Si3N4(10−10) (β-silicon nitride structure)–Cd(0001) interface
functional: ML-r2SCAN+rVV10 with HSE06 band edges
Φ_Bn: 3.5 eV

Sr-terminated SrHfO3(101) (orthorhombic perovskite type)–Cd(0001) interface
functional: ML-r2SCAN+rVV10 with HSE06 band edges
Φ_Bn: 2.7 eV

La-terminated La2SiO5(010) (X1 oxyorthosilicate type)–Ta(110) interface
functional: ML-r2SCAN+rVV10 with HSE06 band edges
Φ_Bn: 1.8 eV

Si2N2O(110) (sinoite type)–Pb(111) interface
functional: ML-r2SCAN+rVV10 with HSE06 band edges
Φ_Bn: 4.2 eV

SrMoO4(001) (scheelite type)–Ta(110) interface
functional: ML-r2SCAN+rVV10 with HSE06 band edges
Φ_Bn: 0.7 eV

MgAl2O4(001) (spinel type)–TiN(001) interface
functional: ML-r2SCAN+rVV10 with HSE06 band edges
Φ_Bn: 2.1 eV

Ni(111) on BaF2(110) (fluorite structure)
functional: ML-r2SCAN+rVV10 with HSE06 band edges
Φ_Bn: 3.7 eV

MgTiO3(0001) (ilmenite type)–Pt(111) interface
functional: ML-r2SCAN+rVV10 with HSE06 band edges
Φ_Bn: 3.3 eV

BaO(001) (rock salt type)–Ir(111) interface
functional: ML-r2SCAN+rVV10 with HSE06 band edges
Φ_Bn: 2.1 eV

ScPO4(100) (zircon type)–CuZn(110) interface
functional: ML-r2SCAN+rVV10 with HSE06 band edges
Φ_Bn: 2.0 eV

CaF2(111) (fluorite type)–Co(0001) interface
functional: ML-r2SCAN+rVV10 with HSE06 band edges
Φ_Bn: 3.8 eV

CaCO3(10−14) (calcite type)–Bi(0001) interface
functional: ML-r2SCAN+rVV10 with HSE06 band edges
Φ_Bn: 3.7 eV

MoO3(100) (molybdite type)–CuZn(110) interface
functional: ML-r2SCAN+rVV10 with HSE06 band edges
Φ_Bn: 0.4 eV

LiCl(110) (rock salt type)–Pt(111) interface
functional: ML-r2SCAN+rVV10 with HSE06 band edges
Φ_Bn: 4.7 eV

Y(0001) on Ta2O5(100) (B-type pentoxide structure)
functional: ML-r2SCAN+rVV10 with HSE06 band edges
Φ_Bn: 0.6 eV

CaO(001) (rock salt type)–Au(001) interface
functional: ML-r2SCAN+rVV10 with HSE06 band edges
Φ_Bn: 3.4 eV

Ti(0001) on CaWO4(001) (scheelite structure)
functional: ML-r2SCAN+rVV10 with HSE06 band edges
Φ_Bn: 1.1 eV

GeO2(100) (rutile structure)–Ga(010) interface
functional: ML-r2SCAN+rVV10 with HSE06 band edges
Φ_Bn: -0.1 eV

CdF2(110) (fluorite type)–Cd(0001) interface
functional: ML-r2SCAN+rVV10 with HSE06 band edges
Φ_Bn: 0.5 eV

Ru(0001) on TeO2(100) (paratellurite structure)
functional: ML-r2SCAN+rVV10 with HSE06 band edges
Φ_Bn: 2.1 eV

YTaO4(010) (M′-fergusonite type)–Pt(001) interface
functional: ML-r2SCAN+rVV10 with HSE06 band edges
Φ_Bn: 1.9 eV

TiN(001) on Sc2Si2O7(111) (thortveitite structure)
functional: ML-r2SCAN+rVV10 with HSE06 band edges
Φ_Bn: 1.4 eV

Ru(0001) on ZrO2-ended BaZrO3(001) (cubic perovskite structure)
functional: ML-r2SCAN+rVV10 with HSE06 band edges
Φ_Bn: 1.8 eV

Fe(110) on Sr-ended SrSnO3(010) (orthorhombic perovskite structure)
functional: ML-r2SCAN+rVV10 with HSE06 band edges
Φ_Bn: 0.0 eV

NiAl(110) on La-ended La2SiO5(010) (X1 oxyorthosilicate structure)
functional: ML-r2SCAN+rVV10 with HSE06 band edges
Φ_Bn: 2.2 eV

KCl(001) (rock salt type)–CoAl(110) interface
functional: ML-r2SCAN+rVV10 with HSE06 band edges
Φ_Bn: 3.1 eV

HfO2(210) (polar orthorhombic hafnia structure)–Pd(111) interface
functional: ML-r2SCAN+rVV10 with HSE06 band edges
Φ_Bn: 3.4 eV

LaAlO3(10−14) (rhombohedral perovskite type)–Pb(001) interface
functional: ML-r2SCAN+rVV10 with HSE06 band edges
Φ_Bn: 1.5 eV

CaTiO3(100) (orthorhombic perovskite type)–Pt3Sn(111) interface
functional: ML-r2SCAN+rVV10 with HSE06 band edges
Φ_Bn: 0.5 eV

Y2SiO5(001) (X2 oxyorthosilicate type)–Cu(111) interface
functional: ML-r2SCAN+rVV10 with HSE06 band edges
Φ_Bn: 3.4 eV

MgTiO3(0001) (ilmenite type)–Fe(110) interface
functional: ML-r2SCAN+rVV10 with HSE06 band edges
Φ_Bn: 1.0 eV

Al2SiO5(001) (andalusite type)–RuAl(110) interface
functional: ML-r2SCAN+rVV10 with HSE06 band edges
Φ_Bn: 3.5 eV